These calculated values have been blurred a little, so none is exact.

If approximate r²SCAN+rVV10 with HSE06 band edges is used for a W<sub>0.5</sub>Mo<sub>0.5</sub>Se<sub>2</sub>/MoTe<sub>2</sub> van der Waals heterostructure, the resulting electron barrier from MoTe<sub>2</sub> into Mo<sub>0.5</sub>W<sub>0.5</sub>Se<sub>2</sub> is -0.24 eV.
Based on approximate r²SCAN+rVV10 with HSE06 band edges, the electron barrier from HfS<sub>2</sub> into GaSe for GaSe on HfS2 is estimated at 1.61 eV.
Within the approximate r²SCAN+rVV10 with HSE06 band edges approximation, the electron barrier from BN into MgI<sub>2</sub> for MgI2 on BN takes the value -1.5 eV.
According to approximate r²SCAN+rVV10 with HSE06 band edges, the electron barrier from ZrSe<sub>2</sub> into SnSe<sub>2</sub> for SnSe2 on ZrSe2 equals -0.56 eV.
For a system consisting of a ZrSeS/MoTe<sub>2</sub> van der Waals heterostructure, the approximate r²SCAN+rVV10 with HSE06 band edges electron barrier from MoTe<sub>2</sub> into ZrSeS is about -1.25 eV.
Checked the approximate r²SCAN+rVV10 with HSE06 band edges electron barrier from HfS<sub>2</sub> into MoSe<sub>2</sub> for a MoSe<sub>2</sub>/HfS<sub>2</sub> van der Waals heterostructure and got about 1.31 eV.
Here the electron barrier from ZrNI into SnS for a SnS/ZrNI van der Waals heterostructure is given by approximate r²SCAN+rVV10 with HSE06 band edges as 1.85 eV.
Applied to an In2Se3-oct/PdS<sub>2</sub> van der Waals heterostructure, approximate r²SCAN+rVV10 with HSE06 band edges gives the electron barrier from PdS<sub>2</sub> into In<sub>2</sub>Se<sub>3</sub>-oct as -1.03 eV.
For a GeH/BiOBr van der Waals heterostructure, the approximate r²SCAN+rVV10 with HSE06 band edges electron barrier from BiOBr into GeH is about 1.6 eV.
For the electron barrier from MoS<sub>2</sub> into PtS<sub>2</sub> of a PtS<sub>2</sub>/MoS<sub>2</sub> van der Waals heterostructure, approximate r²SCAN+rVV10 with HSE06 band edges yields -0.58 eV.
This section concerns a WSSe/MoTe<sub>2</sub> van der Waals heterostructure, whose electron barrier from MoTe<sub>2</sub> into WSSe in approximate r²SCAN+rVV10 with HSE06 band edges is about 0.36 eV.
The approximate r²SCAN+rVV10 with HSE06 band edges result for the electron barrier from MgCl<sub>2</sub> into InOBr of an InOBr/MgCl<sub>2</sub> van der Waals heterostructure is about -2.79 eV.
We consider a CdPSe<sub>3</sub>/MoS<sub>2</sub> van der Waals heterostructure, for which the approximate r²SCAN+rVV10 with HSE06 band edges electron barrier from MoS<sub>2</sub> into CdPSe<sub>3</sub> is -0.04 eV.
System: Bi2Se3 on GaS; functional: approximate r²SCAN+rVV10 with HSE06 band edges; electron barrier from GaS into Bi<sub>2</sub>Se<sub>3</sub>: about -1.98 eV.
Note that the approximate r²SCAN+rVV10 with HSE06 band edges electron barrier from BiTeI into LaOBr for a LaOBr/BiTeI van der Waals heterostructure is 2.9 eV.
The approximate r²SCAN+rVV10 with HSE06 band edges value of the electron barrier from WSe<sub>2</sub> into PtTeSe for a PtTeSe/WSe<sub>2</sub> van der Waals heterostructure is -1.08 eV.
For a system consisting of a W<sub>0.5</sub>Mo<sub>0.5</sub>S<sub>2</sub>/MoSe<sub>2</sub> van der Waals heterostructure, the approximate r²SCAN+rVV10 with HSE06 band edges electron barrier from MoSe<sub>2</sub> into Mo<sub>0.5</sub>W<sub>0.5</sub>S<sub>2</sub> is -0.30 eV.
